Learned estimates of DFT results for real and hypothetical materials.

Cu$_{2}$HfSeS$_{2}$ [C2/m], substitutional iridium impurity at the hafnium site (IrHf) by ML-HSE06 (remark: further charges may be stable) => (+1/0) charge transition level above the VBM 0.08 eV